We used a machine-learned model to estimate what the named method would give for every value below; these are not calculations or measurements. Some random noise has been added.

Estimated energy of segregation (dopant at the optimal interface site minus dopant in the semiconductor) for Te on the Si sublattice at the plane of contact between YGa6 and SiGe(001) (remark: an idealized interface) (ML-r2SCAN): about -0.8 eV.
For N-ended ε-Fe2N-type Ta2N(11-21) coated with Ni(111), with 0.42 ML of N at the boundary (remark: not checked against measurements), the interfacial work of separation expected from ML-r2SCAN is about 1.2 J/m2.
In the ML-HSE06 description of the first-neighbour pair formed by one Be atom in place of a host Si atom and an interstitial Mn atom in SiGe, the pair binding strength (energy by which the neutral pair lies below its separate neutral constituents) is 2.2 eV.
For the total binding energy (energy released on assembling the neutral cluster from isolated neutral defects) of a vacancy whose nearest neighbours include two Se and one Al in germanium, ML-HSE06 yields 4.5 eV.
Within ML-HSE06, the pairwise binding energy for an extra Cu atom between lattice sites and Cr substituting for Si side by side in SiGe, ordered as zinc blende (the real alloy is random) (remark: all defects neutral) comes to 1.6 eV.
The ML-HSE06 number for the defect-pair binding energy (all species neutral, positive for attraction) of La on the Sr sublattice and an empty Ti lattice site on neighbouring sites in tetragonal SrTiO3 is 3.30 eV.
The ML-HSE06 prediction for the neutral complex binding energy of Se at a site normally held by O adjacent to one S atom in place of a host O atom in wurtzite BeO is about -0.2 eV.
For a system consisting of a pair of adjacent defects in SiGe, ordered as zinc blende (the real alloy is random) comprising substitutional F on the Ge site and Ba on the Si sublattice, the ML-HSE06 binding energy (drop in energy from two distant neutral defects to one neutral pair) is 3.7 eV.
For interstitial S added to the Sn3V cluster in Si (Fd-3m) (remark: all defects neutral), ML-HSE06 gives the interstitial trapping energy as 3.5 eV.
For Ba occupying one Ga site next to one Sb atom in place of a host N atom in wurtzite GaN, the ML-HSE06 binding energy (energy released when two neutral defects form a neutral pair) is -0.1 eV.
For a system consisting of Si2N2O (Cmc21) containing an extra Cl atom between lattice sites and a single Al atom replacing N as nearest neighbours, the ML-HSE06 pair binding energy (energy of the isolated neutral defects minus that of the neutral pair) is 2.76 eV.
